crystal	space group	system	theory	remark	result
AlAs0.1875Sb0.8125/AlAs on Ge(110)	-	-	ML-HSE06+SOC	this method failed a lab check	conduction band offset ΔEc (positive if lower in AlAs0.1875Sb0.8125) 0.28 eV
Sr2MoO5	#33	-	ML-r2SCAN+U	-	ε_inf 4.03
Sb3Ir in contact with a-SiO2	-	-	ML-DFT (r2SCAN)	a learned potential made the glass; this method failed a lab check	EWF 4.47 eV
BaCu2GeS4	#31	-	ML-DFT (r2SCAN)	-	E_form -0.92 eV/atom
iron(110)/tungsten trioxide (010) interface	-	-	ML-r2SCAN+rVV10	this method failed a lab check	work of separation W_sep 1.50 J/m^2
BCu9TeO8	#123	neutral Te vacancy defect, Te-rich	ML-DFT (r2SCAN)	-	formation enthalpy 1.01 eV
Yb6Fe5Pd	Immm	(001) surface	ML-DFT (r2SCAN)	-	E_vac − EF 2.90 eV
amorphous Ge20As18Se62	-	-	ML-r2SCAN with HSE06's shift	a learned potential made the glass; this method failed a lab check	predicted band gap energy by the Tauc method 1.66 eV
TlTa(AsO4)2	#164	-	ML-DFT (r2SCAN)	-	electron effective mass m* 0.85 mₑ
Ge40Sb9Se51 glass	-	-	ML-r2SCAN+rVV10	a learned potential made the glass	mass density 4.85 g/cm³
Ge26Se10Te64 glass	-	-	an ML model of a learned potential	-	mass density 5.16 g/cm³
osmium(0001)/lanthanum phosphate (001) interface	-	-	ML-r2SCAN+rVV10 with HSE06 band edges	-	Schottky barrier to the conduction band 3.53 eV
tungsten(110)/baddeleyite-type zirconia(−111) interface	-	-	ML-r2SCAN+rVV10 with HSE06 band edges	-	Schottky barrier to the conduction band 1.48 eV
Y0.44Ti0.29Te0.27O1.78 glass	-	-	ML-r2SCAN+rVV10	a learned potential made the glass	mass density 5.00 g/cm³
K2HgF6	#5	-	ML-hybrid DFT (HSE06)	-	predicted VBM–CBM gap 1.93 eV
TiV2O7	#9	(010)-oriented surface	ML-DFT (r2SCAN)	-	adsorption energy E_ads of H at the r2SCAN level -0.90 eV
film of tantalum hemicarbide (01-11) [P-3m1] on silver indium sulfide (110) [I-42d], coincidence cell 2	-	-	ML-r2SCAN+rVV10 with HSE06 band edges	this method failed a lab check	Schottky barrier to the conduction band -0.14 eV
Na5Al5C6N4	#1	-	ML-HSE06, on the structure from r2SCAN	-	HSE06 electronic dielectric constant 4.32
Ce2Mg4Ta5Ge5	#139	(101)-oriented surface	ML-DFT (r2SCAN)	-	E_vac − EF 3.68 eV
Cu8Sn6Ge3Bi3Au4	#139	-	ML-DFT (r2SCAN)	-	intraband plasma frequency 5.43 eV
KLuZnSe3	Cmcm	-	ML-DFT (r2SCAN)	-	modulus of rigidity (G) 17.7 GPa
LaPd3(100) [Pm-3m]/tellurium(10-10) [P3121]	-	-	ML-r2SCAN+rVV10	this method failed a lab check	work of separation W_sep 2.20 J/m^2
CsBaTaO4	#129	-	ML-r2SCAN+rVV10	-	E_form -3.04 eV/atom
Ti2Rh5Au	#55	-	ML-DFT (r2SCAN)	-	predicted VBM–CBM gap 0.00 eV